Estimates for ideal, clean interfaces

estimated r²SCAN+rVV10 run on NbB(111) (CrB type) covered by Pt₃Sn(111) (remark: this method has passed no lab check, and failed one on pairs that react) finished: work of separation (WoS) = 3.91 J m⁻²
estimated r²SCAN+rVV10 run on Si-terminated Mo₅Si₃(110) (W5Si3 type) covered by Ir(111) (remark: this method has passed no lab check, and failed one on pairs that react) finished: work of separation (WoS) = 4.28 J m⁻²